Learned estimates of DFT results for real and hypothetical materials (not calculations):

When monoclinic Ta₁₂Y₄O₃₅Se (Cm) is calculated with ML-r²SCAN, the effective mass of holes is 7.4 m_0.

When a (2 1 0)-oriented surface of cubic CoFe₂Mn (F4̄3m) is calculated with ML-r²SCAN, the workfunction is 4.11 eV.

We ran ML-r²SCAN on the (101) surface of SrIr4Zn8 (I4/mmm) and found that its specific surface energy is 1.34 J m⁻².

When amorphous Nb71K15Mo14 is calculated with ML-r²SCAN (remark: a learned potential made the glass), the energy of formation from the elements is 0.39 eV atom⁻¹.

When rhombohedral Mn₂Cr₄SiPt₂Au₈ (R3̄m) is calculated with ML-r²SCAN, the estimated band gap is 0.00 eV.

When a-SiAsSbTeS (atomic ratio Si:As:Sb:Te:S = 19:11:12:29:29) is calculated with ML-r2SCAN+D3 (remark: a learned potential made the glass), the estimated Eg (without band tails) is 1.61 eV.

We ran ML-r2SCAN+U on a learned potential's paths on iron vacancy migration in monoclinic Fe₂O₃H₃Cl (C2/m) (ion charge: 2, path: the easiest) and found that its Em is 1.01 eV.

When a (1 1 3)-oriented surface of orthorhombic HfGeH (Cmcm) is calculated with ML-RPBE, the RPBE adsorption energy of H is -0.04 eV.

We ran ML-HSE06 on MgBe2In2N4 (P-3) (remark: without LO-TO splitting) and found that its highest Γ-point phonon frequency is 847 cm⁻¹.

We ran ML-r2SCAN with HSE06's shift on a-Al₂₂.₇Mg₁₇.₉Y₃.₁O₅₆.₄ (remark: a learned potential made the glass; this method failed a lab check) and found that its estimated Tauc gap energy ET is 5.12 eV.

When the ScH₂–BeTe(110) interface is calculated with ML-r2SCAN with HSE06 band edges (remark: this method failed a lab check), the ΦBn is 1.41 eV.

We ran ML-r2SCAN with HSE06's shift on a-Hf₁₃.₆Ge₁₁.₅Al₉.₈O₆₅ (remark: a learned potential made the glass; this method failed a lab check) and found that its estimated Tauc gap energy ET is 5.19 eV.